Within ML-DFT-r2SCAN, Ca4NpN5 (space group Pmn21) is found to have a predicted band-gap energy of 1.05 eV. Within an ML model of a dielectric-dependent hybrid+SOC, β-Al0.75In0.5Ga0.75O3/β-Al1.5In0.5O3 on β-Ga2O3(001) (remark: this method failed a lab check) is found to have a hole barrier from β-Al0.75In0.5Ga0.75O3 into β-Al1.5In0.5O3 of 0.37 eV. Within ML-r2SCAN+rVV10, Ca3MgMn4Si4S16 (space group Pmn2_1) (temperature: 300) is found to have a r2SCAN-BTE orientationally averaged lattice thermal conductivity at room temperature in the isotopically pure limit of 0.85 W/m·K. Ba9Zr3Sn2PbO18 (space group R-3) was studied in ML-DFT-HSE06, where its predicted band-gap energy equals 2.82 eV. Within ML-r2SCAN+rVV10, molybdenum(110)/W-terminated ditungsten boride (001) (CuAl2 structure) (remark: this method failed a lab check) is found to have a W_sep of 5.97 J/m². Within ML-DFT-HSE06, Ta3NbV4O20 (space group Pm) is found to have an E_f of -2.67 eV/atom. Sr16Ni15VO48 (space group P-1) was studied in ML-r2SCAN+U, where its predicted band-gap energy equals 0.91 eV. Sr2NdSbO6 (space group C2/m) was studied in ML-r2SCAN+rVV10 (remark: 4f levels left out), where its predicted band-gap energy equals 4.43 eV. Ca4Cl2N (space group I4_1/amd) was studied in ML-DFT-r2SCAN, where its K0 equals 41.7 GPa. Within ML-r2SCAN+U, with HSE06's ε∞, LiZn2O5 (space group C2/c) is found to have a static dielectric constant ε0 of 10.1. Within ML-r2SCAN+rVV10 with HSE06 band edges, orthorhombic Pd3B(010) on top of orthorhombic calcium monophosphide (001), fit 2 (remark: this method failed a lab check) is found to have a Schottky barrier Φn of 0.74 eV. Pm-3m FeCo(110) on P63mc BeO(0001)A was studied in ML-r2SCAN+rVV10 (remark: this method failed a lab check), where its W_sep equals 1.74 J/m². germanium(100) contacted by TiZn3 was studied in ML-r2SCAN with HSE06 band edges (remark: this method failed a lab check), where its Schottky barrier Φn equals 0.45 eV. Ac2CdSbO6 (space group Fm-3m) was studied in ML-DFT-r2SCAN, where its K0 equals 145 GPa. CuGe12Pb16P3 (space group Pm) was studied in ML-DFT-r2SCAN, where its K0 equals 35.4 GPa. amorphous Ga61Hf39 oxide was studied in ML-r2SCAN with HSE06's shift (remark: a learned potential made the glass; this method failed a lab check), where its predicted Tauc gap equals 4.48 eV. Within ML-r2SCAN+rVV10, a bismuth(0001) contact to 1L-SnS2 is found to have a rigid work of separation of 0.32 J/m². strontium hydroxide bromide(013) (space group Pnma) was studied in ML-DFT-r2SCAN, where its VBM depth below vacuum equals 6.28 eV. silicon(100) contacted by Y2In, with segregated Pt was studied in ML-DFT-r2SCAN, where its specific interface energy γi equals -0.85 J/m². Ba3CaAl8O16 (space group P-31m) was studied in ML-DFT-HSE06, where its predicted band-gap energy equals 5.95 eV. Within ML-DFT-r2SCAN, CaFe2O4-type strontium yttrate is found to have a shear modulus μ of 67 GPa. amorphous P50W36In14 oxide was studied in ML-r2SCAN+rVV10 (remark: a learned potential made the glass), where its Young modulus equals 43.1 GPa. Within ML-DFT-r2SCAN, As in Cu at 650 K is found to have a ΔG_seg (bulk → GB) of -0.60 eV. zirconia with a Cr3Al overlayer was studied in ML-DFT-r2SCAN (remark: a learned potential made the glass; this method failed a lab check), where its effective metal work function equals 3.94 eV.